Estimates from a network trained on simulations for possibly hypothetical materials

Au(001) coating on SrHfO3(001) by ML-r2SCAN+rVV10 (remark: this method failed a lab check) => ideal work of separation 1.00 J m⁻²